ML estimates for materials that may not exist

We ran ML-r2SCAN+rVV10 on CaAgSF (space group R-3m) (remark: without LO-TO splitting) and found that its highest-frequency Γ mode without LO–TO splitting is 342 cm⁻¹.
We ran ML-HSE06 on a learned potential's paths on Cd migration by the interstitial mechanism in CdHgSeO (space group R3m) (charge: 2, path: the easiest) and found that its migration barrier is 0.3 eV.
We ran ML-r2SCAN+rVV10 on the CsTl2Ga3I12 (0 0 1) surface (space group C2/c) (from the bulk band edges) and found that its IP is 6.5 eV.
We ran ML-DD-RSH-CAM on a barium antisite on the zinc site in BaZn2(TaO4)2 (space group P21/c) (remark: further charges may be stable) and found that its (+/0) thermodynamic transition level above the valence band edge is 2.1 eV.
When Sr-terminated SrHfO3 (010) covered by Sr (111) is calculated with ML-r2SCAN+rVV10 (remark: this method failed a lab check), the work of separation (WoS) is 0.9 J/m².
We ran ML-r2SCAN+rVV10 on the AgAu2NbTe4 (0 0 1) surface (space group P-42m) (from the bulk band edges) and found that its IP is 4.2 eV.
We ran ML-r²SCAN on Th5IrPd4 (space group P4/mmm) and found that its bare plasma frequency ω_pl is 5.3 eV.
When the Ba6As2O (0 1 0) surface (space group P21/c) is calculated with ML-r²SCAN, the workfunction is 2.2 eV.
When a neutral La vacancy in La2Co2F5 (space group R3m) (La-rich) is calculated with ML-r²SCAN, the formation energy is 3.9 eV.
We ran ML-HSE06+SOC on Si/In0.1875Al0.8125P on In0.375Ga0.625P(001) (remark: this method failed a lab check) and found that its valence band offset (Si relative to In0.1875Al0.8125P) is 0.7 eV.
We ran ML-r²SCAN on Ta6MoRh (space group I4/mmm) and found that its rigidity modulus is 93 GPa.
We ran an ML model of a dielectric-dependent hybrid+SOC on LaScO3/Ba0.5Sr0.5HfO3 on PbZrO3(001) (remark: this method failed a lab check) and found that its valence band offset (LaScO3 relative to Ba0.5Sr0.5HfO3) is 0.5 eV.
When PdLa5Mg6 (space group P31) is calculated with ML-r²SCAN, the enthalpy of formation is -0.2 eV/atom.
We ran ML-r2SCAN+rVV10 on Sn2Ag2SbAs (space group P-6m2) (remark: without LO-TO splitting) and found that its highest-frequency Γ mode without LO–TO splitting is 166 cm⁻¹.
We ran ML-r²SCAN on amorphous SiO2/HfO2 with an oxide layer of Be (remark: a learned potential made the glass; this method failed a lab check; the HfO2 is largely crystalline) and found that its V_t shift is 0.05 V.
We ran an ML model of a dielectric-dependent hybrid+SOC on a SrSn0.5Ti0.5O3/KTaO3 heterostructure, pseudomorphic on Ba0.5Pb0.5HfO3(001) (remark: this method failed a lab check) and found that its conduction band offset (KTaO3 relative to SrSn0.5Ti0.5O3) is -1.0 eV.
When an orthorhombic Ni3B (010)/cubic Cs2PbCl6 (100) stack is calculated with ML-r2SCAN+rVV10 with HSE06 band edges (remark: this method failed a lab check), the n-type Schottky barrier height is 0.4 eV.
When K2MnCl2F4 (space group I4/mmm) is calculated with ML-r2SCAN+U, the valence-band hole effective mass is 3 m_e.
When amorphous In53Hf30Si17 oxide is calculated with ML-r2SCAN+rVV10 (remark: a learned potential made the glass), the modulus of elasticity is 108 GPa.
When HfMnCo2B2 (space group P6/mmm) is calculated with ML-r²SCAN (remark: without LO-TO splitting), the highest-frequency Γ mode without LO–TO splitting is 659 cm⁻¹.
We ran ML-r2SCAN, quasi-harmonic to first order on AlPt2Tl (space group P63/mmc) and found that its direction-averaged linear expansion coefficient α_L(300 K) computed with the r2SCAN functional is 12 ppm/°C.
We ran ML-HSE06 on Zr31TcN32 (space group Pm-3m) and found that its estimated bandgap energy is 0.0 eV.
We ran ML-r²SCAN on EuTiSe3 (space group Pnma) and found that its enthalpy of formation is -1.7 eV/atom.
We ran ML-r²SCAN on Rb10Li5Sb3P2F30 (space group Pca21) and found that its valence-band hole effective mass is 19 m_e.